Machine-learning estimates, not calculations

crystal	symmetry	case	theory	remark	result
zinc-blende SiC	-	Ge_{Si}-Y_{Si} associate	ML-predicted HSE06	shallow levels aren't counted	acceptor ionization energy (0/-) 0.65 eV
α-Al2O3	-	As_{Al}-V_{O} associate	ML-HSE06	shallow levels aren't counted	(2-/3-) thermodynamic transition level above the valence band edge 7.48 eV
m-HfO2	-	Cu_{Hf}-C_{i} associate	ML-estimated HSE06	-	association energy (positive = bound) for Cu_{Hf}^{-} + C_{i}^{4+} ⇌ (Cu_{Hf}-C_{i})^{3+} 2.56 eV
monoclinic ZrO2	No. 14	La_{Zr}-Ni_{Zr} associate	ML-predicted HSE06	-	association energy (positive = bound) for La_{Zr}^{0} + Ni_{Zr}^{+} ⇌ (La_{Zr}-Ni_{Zr})^{+} 1.06 eV